Rough figures, taken from calculations and perturbed at random

crystalline InGaZnO4, with Ga and Zn ordered in rows, nearest-neighbour configuration of interstitial H and the V_Zn defect; approximate HSE06 (remark: the host may rearrange around v_Zn–H_i(+2); a lower state of v_Zn–H_i(+2) may be missing; the host may rearrange around v_Zn–H_i(+1)); +2/+1 level, VBM-referenced: 0.51 eV